ML estimates for possibly hypothetical materials:

## VP4/6H-SiC(000-1) metal-semiconductor junction
ML-r²SCAN with HSE06 band edges results
remark: this method failed a lab check
electron barrier: 0.92 eV

## Pt3Si/AlGaN2(0001) metal-semiconductor junction
ML-r²SCAN with HSE06 band edges results
remark: this method failed a lab check
electron barrier: 2.24 eV

## NbPt2/AlN(0001) metal-semiconductor junction
ML-r²SCAN with HSE06 band edges results
remark: this method failed a lab check
electron barrier: 3.04 eV

## Fe3Ge/Si(111) metal-semiconductor junction
ML-r²SCAN with HSE06 band edges results
remark: this method failed a lab check
electron barrier: 0.46 eV

## YGa2/AlGaN2(10-10) metal-semiconductor junction
ML-r²SCAN with HSE06 band edges results
remark: this method failed a lab check
electron barrier: 1.74 eV

## Zr5Ge3/InGaAs2(110) metal-semiconductor junction
ML-r²SCAN with HSE06 band edges results
remark: this method failed a lab check
electron barrier: -0.13 eV

## CuAl2/6H-SiC(000-1) metal-semiconductor junction
ML-r²SCAN with HSE06 band edges results
remark: this method failed a lab check
electron barrier: 2.12 eV

## Ru2B3/N-terminated diamond(001) metal-semiconductor junction
ML-r²SCAN with HSE06 band edges results
remark: this method failed a lab check
electron barrier: 3.25 eV

## Pt2Ga3 on Cd2SeTe(001)
ML-r²SCAN with HSE06 band edges results
remark: this method failed a lab check
electron barrier: 0.06 eV

## AgZn on GaN(10-10)
ML-r²SCAN with HSE06 band edges results
remark: this method failed a lab check
electron barrier: 1.24 eV

## HfNi2Ga/Si(001) metal-semiconductor junction
ML-r²SCAN with HSE06 band edges results
remark: this method failed a lab check
electron barrier: 0.40 eV

## ZrCu5 on AlGaN2(000-1)
ML-r²SCAN with HSE06 band edges results
remark: this method failed a lab check
electron barrier: 1.95 eV

## VPt/InGaAs2(001) metal-semiconductor junction
ML-r²SCAN with HSE06 band edges results
remark: this method failed a lab check
electron barrier: 0.02 eV

## HfGa3 on In2AsP(001)
ML-r²SCAN with HSE06 band edges results
remark: this method failed a lab check
electron barrier: -0.07 eV

## TaB/Cd2SeTe(001) metal-semiconductor junction
ML-r²SCAN with HSE06 band edges results
remark: this method failed a lab check
electron barrier: 0.09 eV

## NbRh3/ZnS(001) metal-semiconductor junction
ML-r²SCAN with HSE06 band edges results
remark: this method failed a lab check
electron barrier: 1.10 eV

## WIr3/CdTe(110) metal-semiconductor junction
ML-r²SCAN with HSE06 band edges results
remark: this method failed a lab check
electron barrier: -0.02 eV

## TaPt3/GaN(0001) metal-semiconductor junction
ML-r²SCAN with HSE06 band edges results
remark: this method failed a lab check
electron barrier: 0.86 eV

## VNi2 on N-terminated diamond(111)
ML-r²SCAN with HSE06 band edges results
remark: this method failed a lab check
electron barrier: 1.66 eV

## Ni3B/ZnO(000-1) metal-semiconductor junction
ML-r²SCAN with HSE06 band edges results
remark: this method failed a lab check
electron barrier: -0.16 eV

## TiP/Si(111) metal-semiconductor junction
ML-r²SCAN with HSE06 band edges results
remark: this method failed a lab check
electron barrier: 0.34 eV

## Y5Si3/InAs(110) metal-semiconductor junction
ML-r²SCAN with HSE06 band edges results
remark: this method failed a lab check
electron barrier: -0.51 eV

## RuZn3 on ZnTe(110)
ML-r²SCAN with HSE06 band edges results
remark: this method failed a lab check
electron barrier: 1.12 eV

## TaB2 on Si(110)
ML-r²SCAN with HSE06 band edges results
remark: this method failed a lab check
electron barrier: 0.45 eV